Approximate values from a learned model

Within ML-r2SCAN meta-GGA, Sc2TaW5Re [I4mm] is found to have a formation energy of -0.04 eV per atom.